Estimated by a model fitted to DFT

ZnTe, Si on Zn moving with a neighbouring V_Zn with charge 0, zinc-blende by ML-predicted r2SCAN -> migration barrier 1.77 eV
wurtzite AlN (P63mc), single Y atom replacing Al and Sn on the Al sublattice side by side by surrogate HSE06 -> binding energy in the neutral charge state 0.18 eV
wurtzite ZnO, Li-on-Zn substitution as a nearest neighbour of Fe at an interstitial site by surrogate HSE06 -> fixed-charge binding energy (q = 0) 1.05 eV
wurtzite GaN, Ni at a site normally held by Ga and S at a site normally held by N on neighbouring sites by ML-estimated HSE06 -> defect-pair binding energy for Ni_Ga(-1) + S_N(+1) → Ni_Ga–S_N(0) 0.89 eV